Surrogate-model predictions

[ML-r2SCAN+rVV10] CuI(111)A [F-43m] covered by Al(111) [Fm-3m] (remark: this method failed a lab check: work of separation): interfacial work of separation = 0.81 J m-2
[ML-r2SCAN+rVV10] Pm-3m TiIr3(100) on Pna21 BiInO3(110) (remark: this method failed a lab check: work of separation): interfacial work of separation = 1.7 J m-2
[ML-r2SCAN+rVV10] SrSn(010) [Cmcm] covered by Pt3Ge2(100) [Pnma]: interfacial work of separation = 1.98 J m-2
[ML-r2SCAN+rVV10] Pt2Ge3(001) [Pnma] covered by PtTe2(0001) [P-3m1]: interfacial work of separation = 0.84 J m-2
[ML-r2SCAN+rVV10] Pnma GdAlO3(001) on Fm-3m ZrO2(110): interfacial work of separation = 2.36 J m-2
[ML-r2SCAN+rVV10] Pm-3n Cr3Si(110) on F-43m ZnS(110) (remark: this method failed a lab check: work of separation): interfacial work of separation = 2.56 J m-2
[ML-r2SCAN+rVV10] InF3(0001) [R-3c] covered by YH2(110) [Fm-3m] (remark: this method failed a lab check: work of separation): interfacial work of separation = 2.19 J m-2
[ML-r2SCAN+rVV10] GdNbO4(010) [C2/c] covered by MnIr(110) [P4/mmm] (remark: this method failed a lab check: work of separation): interfacial work of separation = 1.62 J m-2
[ML-r2SCAN+rVV10] LuMg(100) [Pm-3m] covered by NiSi(111) [Pnma]: interfacial work of separation = 3.76 J m-2
[ML-r2SCAN+rVV10] MoB2(10-14) [R-3m] covered by TiW(111) [Fd-3m] [bcc (111)]: interfacial work of separation = 4.4 J m-2
[ML-r2SCAN+rVV10] F-43m AlAs(111)A on Fm-3m Na2S(111): interfacial work of separation = 0.6 J m-2
[ML-r2SCAN+rVV10] Li(111) [Im-3m] covered by DyH2(111) [Fm-3m]: interfacial work of separation = 1.02 J m-2
[ML-r2SCAN+rVV10] FePt(100) [P4/mmm] covered by PtSn(10-10) [P6_3/mmc]: interfacial work of separation = 2.67 J m-2
[ML-r2SCAN+rVV10] LaMg3(111) [Fm-3m] covered by ZrW2(111) [Fd-3m]: interfacial work of separation = 3.85 J m-2
[ML-r2SCAN+rVV10] SrSe(100) [Fm-3m] covered by NbPd3(001) [I4/mmm] (remark: this method failed a lab check: work of separation): interfacial work of separation = 1.2 J m-2
[ML-r2SCAN+rVV10] Sb(01-15) [R-3m] covered by La(0001) [P6_3/mmc]: interfacial work of separation = 2.08 J m-2
[ML-r2SCAN+rVV10] ZrSi2(001) [Cmcm] covered by HfW2(100) [Fd-3m]: interfacial work of separation = 4.1 J m-2
[ML-r2SCAN+rVV10] HgCdTe2(100) [P-4m2] [zincblende (110)] covered by ScPd3(110) [Pm-3m] (remark: this method failed a lab check: work of separation): interfacial work of separation = 1.84 J m-2
[ML-r2SCAN+rVV10] Ga2O3(10-11) [R-3c] covered by MgTa2O6(101) [P4_2/mnm]: interfacial work of separation = 1.22 J m-2
[ML-r2SCAN+rVV10] Pb(111) on Al2O3(11−20) (corundum structure) (remark: this method failed a lab check: a work of adhesion's change between two substrates): interfacial work of separation = 0.47 J m-2
[ML-r2SCAN+rVV10] GaPO4(10-12) [P3_121] covered by NdHg(111) [Pm-3m] (remark: this method failed a lab check: work of separation): interfacial work of separation = 2.26 J m-2
[ML-r2SCAN+rVV10] InGaAs2(100) [P-4m2] [zincblende (110)] covered by YP(100) [Fm-3m] (remark: this method failed a lab check: work of separation): interfacial work of separation = 0.95 J m-2
[ML-r2SCAN+rVV10] RbDyO2(0001) [R-3m] covered by Ti(0001) [P6_3/mmc] (remark: this method failed a lab check: work of separation): interfacial work of separation = 0.43 J m-2
[ML-r2SCAN+rVV10] BiNbO4(010) [Pnna] covered by GaAs(110) [F-43m]: interfacial work of separation = 0.4 J m-2